{"formula": "non-crystalline Sb0.41Se0.37Te0.16Ge0.06", "xc": "ML-DFT-r2SCAN", "remark": "a learned potential made the glass", "static dielectric constant": 33.0}
{"formula": "non-crystalline Ga0.41In0.3Sn0.23Si0.06O1.65", "xc": "ML-DFT-r2SCAN", "remark": "a learned potential made the glass", "static dielectric constant": 13.2}
{"formula": "non-crystalline Ti0.65H0.24C0.11 (ρ = 2.097 g/cm³)", "xc": "ML-DFT-r2SCAN", "remark": "a learned potential made the glass", "static dielectric constant": 15.7}
{"formula": "amorphous Hf77Ni15Li8 oxynitride with 47% N", "xc": "ML-DFT-r2SCAN", "remark": "a learned potential made the glass", "static dielectric constant": 23.3}